README: all listed values are machine-learned estimates of what the stated method would give and should not be cited as calculations or measurements. Some random noise has been added.

Surrogate HSE06 predicts the E_bind (positive = bound) for neutral defects for In on C's site next to Ni on C's site in C (Fd-3m) to be about 2.2 eV.
Within the surrogate HSE06 approximation, the cluster binding energy (isolated neutral vacancy and dopants minus the neutral cluster) for a monovacancy with two Mg and two As substituted in its first shell in diamond cubic silicon takes the value 7.09 eV.
Density functional theory with surrogate HSE06 puts the interstitial trapping energy for the silver interstitial added to a vacancy whose nearest neighbours include one Sn in Si (remark: all defects neutral) at 3.40 eV.
Within the surrogate r2SCAN+rVV10 approximation, the interfacial work of separation (both surfaces relaxed, impurity retained by the one that binds it more strongly) for Ir(111) bonded to RuB2(110) with a sheet density of 9.1e14 carbon atoms per cm² in between (remark: this method has passed no lab check, and failed one on pairs that react) takes the value 3.6 J/m^2.
